Machine-learning estimates for real and hypothetical materials (not calculations):

monoclinic TlSbSe in P2_1/c, #14
functional: ML-DFT-r2SCAN
electronic permittivity by r2SCAN: 14.8